At the ML-HSE06 with spin–orbit coupling level, the AlAsP (18.75% P)/In0.25Al0.75As0.25P0.75 heterojunction, coherently strained to (001)-oriented GaAs (remark: this method failed a lab check) shows a hole barrier from the first layer into the second of 0.1 eV.

According to ML-HSE06 with spin–orbit coupling, In0.625Ga0.375As0.1875P0.8125/InAs on In0.0625Ga0.9375Sb(001) (remark: this method failed a lab check) has a hole barrier from the first layer into the second of 0.0 eV.

According to ML-HSE06 with spin–orbit coupling, the gallium arsenide/ZnMgS (12.5% Zn) heterojunction, coherently strained to (110)-oriented GaAs (remark: this method failed a lab check) has a hole barrier from the first layer into the second of 2.4 eV.

According to ML-HSE06 with spin–orbit coupling, Al0.5625Ga0.4375As/AlP on GaAs(001) (remark: this method failed a lab check) has a hole barrier from the first layer into the second of 0.6 eV.